Estimated by a model fitted to DFT

According to estimated HSE06, Nb at an Al site next to a N vacancy in wurtzite AlN (remark: shallow levels aren't counted) has a transition level below conduction band (+3/+2) of 3.75 eV.
At the estimated HSE06 level, the 1NN complex of the Ga monovacancy with substitutional Te on the O site in β-Ga2O3 (remark: shallow levels aren't counted) shows a distance of the +3/+1 level below the conduction band of 2.09 eV.
According to ML-predicted HSE06, a C atom occupying a Si site paired with Sc in place of one Si atom in alpha-quartz SiO2 (remark: shallow levels aren't counted) has a charge transition level (0/-1) below the conduction band minimum of 5.65 eV.